Within an ML model of a dielectric-dependent hybrid with spin–orbit coupling, a PbSnO3/Pb0.5Ba0.5TiO3 heterostructure, pseudomorphic on KTaO3(001) (remark: this method failed a lab check) is found to have a valence band offset E_v(PbSnO3) − E_v(Ba0.5Pb0.5TiO3) of -0.33 eV.
Within an ML model of the study of adsorption in HSE06+D4 (starting from r2SCAN+rVV10's structures), Pd8Au2Ag(112) surface [C2/m] is found to have a HSE06-D4 adsorption energy of CO of -2.23 eV.
the amorphous La0.7Ba0.3O1.35/SiGe3 insulator-semiconductor interface was studied in ML-r2SCAN with hybrid band edges (remark: a learned potential made the glass; this method failed a lab check), where its conduction band offset (barrier for electrons) equals 2.05 eV.
An In atom occupying a Sn lattice site (InSn) in Cu2ZnSnSe4 [I-4] was studied in ML-r2SCAN with HSE06 band edges (remark: further charges may be stable), where its transition level ε(+1/0) measured from the VBM equals 0.01 eV.
amorphous AlNaSiOx (Al:Na:Si = 75:16:9) was studied in ML-r2SCAN with HSE06's shift (remark: a learned potential made the glass; this method failed a lab check), where its predicted Tauc-plot optical bandgap equals 5.48 eV.
TlYSeS [P6_3mc] was studied in ML-r2SCAN+rVV10, where its effective mass (holes) equals 0.36 m0.
Within ML-r2SCAN+rVV10, amorphous Ge6Te87Se7 (remark: a learned potential made the glass) is found to have an E_form of 0.11 eV/atom.
SrSnF4 (2L) was studied in ML-r2SCAN+rVV10 (remark: this method failed a lab check), where its W_sep equals 0.334 J m⁻².
AlLuO3 [Cc] was studied in ML-r2SCAN, where its ion-clamped dielectric constant equals 3.32.
A missing K atom (VK) in KNa2YTi6O15 [Imma] was studied in ML-HSE06 (remark: further charges may be stable), where its transition level ε(0/-1) measured from the VBM equals 0.70 eV.
A neutral missing Mn atom (VMn) in Ca3MnSi5 [Fdd2] (Mn-rich) was studied in ML-r2SCAN, where its formation enthalpy equals 0.87 eV.
Ta2Rh6H [Fm-3m] was studied in ML-r2SCAN, where its shear modulus μ equals 143 GPa.
Ba2CaHg2Se5 [Pc] was studied in ML-r2SCAN, where its r2SCAN electronic dielectric constant equals 6.61.
Sc2Te2Se [R-3m] was studied in ML-r2SCAN+rVV10, where its average electron effective mass equals 0.58 m0.
Nb2AgSe4 (2L) was studied in ML-r2SCAN+rVV10 (remark: this method failed a lab check), where its W_sep equals 0.413 J m⁻².
Rb2NaScAs2 [Ibam] was studied in ML-HSE06, where its predicted energy band gap equals 2.00 eV.
Au(001) on LiGaO2(010) (β-NaFeO2 structure) was studied in ML-r2SCAN+rVV10 with HSE06 band edges, where its E_c − E_F at the interface equals 2.20 eV.
An isolated Sn solute atom in Ca [P4_132] was studied in ML-r2SCAN, where its impurity solution energy relative to its pure element equals -1.50 eV.
Within ML-r2SCAN+rVV10, one potassium and one bismuth atom with their lattice sites swapped in ordered Cs2.5K0.5Bi [P-6m2] (charge: 0) is found to have a ΔE for site exchange of a nearby atom pair of 1.29 eV.
Within ML-r2SCAN, crystalline MoWN2 on amorphous SiO2 (remark: a learned potential made the glass; this method failed a lab check) is found to have an effective work function of 4.44 eV.
Within ML-r2SCAN, Rh2VZn5 [I4/mmm] is found to have a plasma frequency of 2.95 eV.
C13H22N2O [P-1] (at 300 K) was studied in ML-r2SCAN, where its isotopically pure lattice thermal conductivity equals 1.57 W m⁻¹ K⁻¹.
Al5SiAs4 [I-4] was studied in ML-r2SCAN, where its average linear thermal expansivity at T = 300 K equals 4.7 ppm/°C.
Within ML-r2SCAN, SnSi [P42/mcm] is found to have a predicted energy band gap of 0.00 eV.